Estimated by a model fitted to DFT

Formula  System  Theory  Result
hexagonal La2O3  interstitial Ta atom [+2]  surrogate r2SCAN  migration barrier 1.67 eV
β-Ga2O3  Mo-on-Ga substitution and substitutional Te on the O site side by side  ML-HSE06  energy gain upon Mo_Ga(+3) + Te_O(+2) → Mo_Ga–Te_O(+5) -1.26 eV